Estimates for ideal, clean interfaces

tetragonal ZrAl3(001)/rhombohedral Ba2NF(10-14) was studied in ML-predicted r2SCAN+rVV10 (remark: this method failed a lab check: work of separation), where its interfacial work of separation equals 1.58 J/m2. K(110) on V2O5(001) (shcherbinaite structure) was studied in ML-predicted r2SCAN+rVV10 (remark: this method failed a lab check: a work of adhesion's change between two substrates), where its interfacial work of separation equals 1.8 J/m2. Pnma HfSi(110) on P-43m Cu3TaSe4(100) was studied in ML-predicted r2SCAN+rVV10 (remark: this method failed a lab check: work of separation), where its interfacial work of separation equals 1.26 J/m2. Fm-3m Pb(111) on P63mc InN(0001)A was studied in ML-predicted r2SCAN+rVV10 (remark: this method failed a lab check: work of separation), where its interfacial work of separation equals 1.73 J/m2.